Estimated by a model fitted to DFT

Crystal, Space group, Case, Method, Remark, Result
SiC, -, "Mo atom at an interstitial site in charge state +3, 4H", ML-r2SCAN, -, migration barrier 2.85 eV
bulk hexagonal BN, -, As occupying one N site and Y on the B sublattice on neighbouring sites, ML-HSE06, -, complex binding energy for total charge -1 0.98 eV
2H-MoS2, P63/mmc, complex of K on the Mo site and a S atom at an interstitial site, ML-predicted HSE06, -, complex binding energy with E_F at the valence band's top 1.82 eV
zinc-blende ZnTe, -, F on the Te site paired with a Te vacancy carrying total charge +1, ML-r2SCAN, -, migration enthalpy 2.04 eV
2H-WSe2, P63/mmc, C_Se-O_i complex, ML-predicted HSE06, -, binding energy associated with C_Se(-1) + O_i(0) → C_Se–O_i(-1) 0.79 eV
wurtzite GaN, -, Ge_i carrying total charge 0, ML-HSE06, -, diffusion barrier 1.16 eV
hafnon (HfSiO4), -, Si_Hf substitutional defect immediately neighbouring the Re_Hf substitutional defect, ML-predicted HSE06, -, neutral binding energy 0.21 eV
monoclinic ZrO2, P21/c, substitutional C on the Zr sublattice next to Cl substituting for O, ML-HSE06, shallow levels aren't counted, transition level above valence band (+5/+3) 0.51 eV
zinc-blende CdTe, -, "Mo_Cd–V_Cd pair, q = -2", ML-predicted r2SCAN, -, migration barrier 1.39 eV
Al2O3, R-3c, "migration of interstitial Bi, corundum, charge +1", ML-HSE06, -, migration energy 1.76 eV
HfZrO4, Pc, "F_i-H_i complex, an ordered alloy", ML-predicted HSE06, shallow levels aren't counted, 0/-2 level below the conduction band minimum 1.43 eV
rhombohedral LaAlO3, R-3c, nearest-neighbour pair of N substituting for O and Zn at a site normally held by La, surrogate HSE06, -, fixed-charge binding energy (q = -4) -0.18 eV
zinc-blende ZnS, -, N_S-V_S pair, ML-HSE06, -, E_B (neutral) 1.57 eV
diamond cubic Si, -, interstitial H adjacent to a single Ni interstitial, surrogate HSE06, -, binding energy with pair and constituents neutral 0.45 eV
monoclinic HfO2, -, Cd on Hf's site next to Mn on Hf's site, ML-predicted HSE06, shallow levels aren't counted, transition level above valence band (0/-1) 1.12 eV
rock-salt MgO, -, complex of a Ga_Mg substitution and a Mn interstitial, ML-estimated HSE06, shallow levels aren't counted, thermodynamic charge transition level (+5/+4) from the valence band 0.53 eV